A fitted model's guesses for real and hypothetical materials (not simulated directly).

1. NiGe<sub>2</sub>P<sub>3</sub> (space group Cc): ML-r²SCAN+rVV10 C12 65 GPa